As1 In1 Rb4 S10 Sb2 Zr1 in P-1 by ML-r²SCAN+rVV10 -> hole DOS mass m_dh 5.2 m_e
O8 Pb2 Sr1 V2 in R-3m by ML-r2SCAN meta-GGA -> hole DOS mass m_dh 4.3 m_e
Ba1 La2 Mn1 Se5 in I4/mcm by ML-r2SCAN meta-GGA -> hole DOS mass m_dh 2.32 m_e
Nb(SeO4)2F in P-3m1 by ML-r2SCAN meta-GGA -> hole DOS mass m_dh 10.6 m_e
Br10 Cs3 Pb2 Tl3 in I41/amd by ML-r²SCAN+rVV10 -> hole DOS mass m_dh 0.80 m_e
Be1 Hg2 Mn1 S2 Te2 in C2 by ML-r2SCAN meta-GGA -> hole DOS mass m_dh 1.34 m_e
Mo3 Ni1 O12 Zn4 in Immm by ML-r²SCAN+U -> hole DOS mass m_dh 4.4 m_e
F7 Na3 Pb1 in Cm by ML-r2SCAN meta-GGA -> hole DOS mass m_dh 13.6 m_e